ML estimates for possibly hypothetical materials

ML-r2SCAN run on Sr8As2Te5 (R-3m) finished: total (electronic + ionic) dielectric constant = 12.3
ML-r2SCAN and PBEsol+U run on Al3HfSrSi2O11 (P-1) finished: total (electronic + ionic) dielectric constant = 9.5
ML-r2SCANh run on Ti2TeO6 (C2/c) finished: total (electronic + ionic) dielectric constant = 45.4
ML-r2SCAN run on Ca2BaN2 (P-3m1) finished: total (electronic + ionic) dielectric constant = 31.4
ML-r2SCAN and r2SCAN+rVV10 run on SmTlS2 (R-3m) finished: total (electronic + ionic) dielectric constant = 22.0
ML-r2SCAN+rVV10, with PBEsol+U's ε∞ run on Ba2Ca6Cr3Sb3Pb2S19 (Pnma) finished: total (electronic + ionic) dielectric constant = 24.7
ML-r2SCAN run on Li10N3At (P-6m2) finished: total (electronic + ionic) dielectric constant = 12.9
ML-r2SCAN run on Al2MgSiO6 (P2/c) finished: total (electronic + ionic) dielectric constant = 7.9
ML-r2SCAN run on CH4N8O4 (Pc) finished: total (electronic + ionic) dielectric constant = 4.39
ML-HSE06+D3 run on YPSeS2 (Pnma) finished: total (electronic + ionic) dielectric constant = 10.9
ML-r2SCAN run on FeSi6P4 (P1) finished: total (electronic + ionic) dielectric constant = 18.4
ML-r2SCAN run on BeMgS2 (Pmn21) finished: total (electronic + ionic) dielectric constant = 7.3